Neural-network predictions for real and hypothetical materials:

ML-HSE06 predicts that Sr2MgAlN3 (P1) has an estimated band gap Eg of 2.78 eV. ML-r2SCAN+U predicts that CaZnCo2F8 (Cmmm) has an electron band mass of 9.5 m₀. ML-r2SCAN with hybrid band edges gives an a-Mg0.8Si0.2O1.2/Ge gate stack (remark: a learned potential made the glass; this method failed a lab check) an electron injection barrier of 2.83 eV. ML-r2SCAN gives Rh2NiSn (I4/mmm) an intraband plasma frequency of 4.78 eV. ML-HSE06 gives a (0001)-oriented BaIn2P2 surface (No. 194) (from the bulk band edges) an ionisation energy of 3.97 eV. ML-r2SCAN gives a (1 1 1)-oriented Zr4NbGe3 surface (No. 140) a surface formation energy of 1.92 J/m2. ML-r2SCAN+rVV10 gives a-Se67P20Ge13 (remark: a learned potential made the glass) a modulus of elasticity in tension of 14.3 GPa. ML-r2SCAN+rVV10 gives amorphous Hf67Ti19Al14 oxide (remark: a learned potential made the glass) a per-atom formation energy of -3.60 eV atom⁻¹.